Machine-learning estimates for materials that may not exist.

Compound  Symmetry  Case  Method  Remark  Result
Tl₂Ga₂Pr  I4/mmm  -  ML-DFT (r2SCAN)  -  phonon-limited resistivity at 300 K 33.4 μΩ cm
TiSb₂/AlGaSb₂ (001) contact  -  -  ML-DFT (r2SCAN)  -  interface energy 0.93 J/m²
BiP₂  C2/m  -  ML-r2SCAN+rVV10  -  formation energy 0.05 eV per atom
HfThC2  P4/mmm  -  ML-DFT (r2SCAN)  -  phonon-limited resistivity at 300 K 30.1 μΩ cm
Ti3Zr on amorphous Al2O3  -  -  ML-DFT (r2SCAN)  a learned potential made the glass  unrelaxed work of separation 4.03 J/m²
Zn₃Sb₄O₆F₆  I-43m  -  ML-r2SCAN+rVV10  -  bulk modulus 75 GPa
RhBe₁₂Ca  Fm-3c  -  ML-DFT (r2SCAN)  -  formation energy -0.15 eV per atom
amorphous Zr₀.₈₁B₀.₁₉O₁.₅₈₂N₀.₂₁₆  -  -  ML-r2SCAN+rVV10  a learned potential made the glass  density 5.07 g/cm³
SnMg₃O  Imma  Va_Mg  ML-hybrid DFT (HSE06)  further charges may be stable  transition level above valence band (0/-1) 0.00 eV
amorphous (SrO)₀.₄₃₈(Ga₂O₃)₀.₁₈₃(ZnO)₀.₂₆(MgO)₀.₁₁₈  -  -  ML-r2SCAN+rVV10  a learned potential made the glass  formation energy -2.41 eV/atom
GaYNiGeO₆  Pc  (010)-oriented surface  ML-r2SCAN+rVV10  -  surface energy 1.68 J/m²
Cd4TeS3  R3m  interstitial Cu  an ML model of the study of a defect (r2SCAN+rVV10, against HSE06's band edges)  further charges may be stable  defect's formation energy in mid-gap, under the growth that favours it 0.90 eV